Machine-learning estimates, not calculations

## CuAu (101)/SrMoO$_{4}$ (001) interface
ML-estimated r2SCAN+rVV10 results
remark: this method failed a lab check: a work of adhesion's change between two substrates
work of separation: 0.55 J/m²

## ScAl$_{3}$ (100)/cubic C (100) stack
ML-estimated r2SCAN+rVV10 results
remark: this method failed a lab check: work of separation
work of separation: 4.85 J/m²

## Cmcm ZrGe2(001) on P-4m2 Si3Ge(112) [diamond structure (110)]
ML-estimated r2SCAN+rVV10 results
remark: this method failed a lab check: work of separation
work of separation: 1.83 J/m²

## PtSb (10-11)/Pt$_{2}$Si (112) stack
ML-estimated r2SCAN+rVV10 results
work of separation: 2.22 J/m²

## Sr$_{3}$Ti$_{2}$O$_{7}$ (001)/cubic PbTiO$_{3}$ (110) stack
ML-estimated r2SCAN+rVV10 results
work of separation: 1.01 J/m²

## V (110)/VSi-terminated V$_{3}$Si (001) interface
ML-estimated r2SCAN+rVV10 results
remark: this method has passed no lab check, and failed one on pairs that react
work of separation: 5.18 J/m²

## TiAl (101)/Pd (100) stack
ML-estimated r2SCAN+rVV10 results
work of separation: 4.9 J/m²

## Pb (001)/Y-terminated YB$_{2}$ (11−21) interface
ML-estimated r2SCAN+rVV10 results
remark: this method has passed no lab check, and failed one on pairs that react
work of separation: 1.45 J/m²

## LiTl (110)/bcc W (111) stack
ML-estimated r2SCAN+rVV10 results
work of separation: 2.46 J/m²

## Nb$_{3}$Te (110)/Zn (0001) stack
ML-estimated r2SCAN+rVV10 results
work of separation: 3.68 J/m²

## BaSe$_{3}$ (100)/ZnCl$_{2}$ (100) stack
ML-estimated r2SCAN+rVV10 results
work of separation: 0.71 J/m²

## ScVO$_{4}$ (101)/Ag$_{2}$O (110) stack
ML-estimated r2SCAN+rVV10 results
work of separation: 1.22 J/m²

## W$_{2}$C (101)/ThNi$_{2}$ (0001) stack
ML-estimated r2SCAN+rVV10 results
work of separation: 4.73 J/m²

## P-6m2 TaN(10-11) on Fm-3m ScSe(100)
ML-estimated r2SCAN+rVV10 results
work of separation: 2.51 J/m²

## P42/mnm RuO2(101) on Pm-3m NiAl(111)
ML-estimated r2SCAN+rVV10 results
work of separation: 3.36 J/m²

## CaCd$_{2}$P$_{2}$ (10-11)/RbHoSe$_{2}$ (10-11) stack
ML-estimated r2SCAN+rVV10 results
work of separation: 0.58 J/m²

## PbClF (001)/KNO$_{3}$ (11-20) stack
ML-estimated r2SCAN+rVV10 results
work of separation: 0.3 J/m²

## Fm-3m LaTe(100) on C2/m TaSb2(20-1)
ML-estimated r2SCAN+rVV10 results
work of separation: 1.42 J/m²

## LuNiSb (110)/CuPN$_{2}$ (101) stack
ML-estimated r2SCAN+rVV10 results
work of separation: 2.6 J/m²

## Cu$_{6}$Sn$_{5}$ (100)/LiTl (100) stack
ML-estimated r2SCAN+rVV10 results
work of separation: 1.51 J/m²

## PdHg (101)/HfSi$_{2}$ (001) stack
ML-estimated r2SCAN+rVV10 results
work of separation: 2.37 J/m²

## RuSi (100)/BaAu$_{2}$O$_{4}$ (112) stack
ML-estimated r2SCAN+rVV10 results
work of separation: 3.25 J/m²

## TaN (11-20) [P-6m2]/ThOTe (001) stack
ML-estimated r2SCAN+rVV10 results
remark: this method failed a lab check: work of separation
work of separation: 1.11 J/m²

## AlB2-type YSi$_{2}$ (11-20)/NbGa$_{3}$ (101) stack
ML-estimated r2SCAN+rVV10 results
work of separation: 2.26 J/m²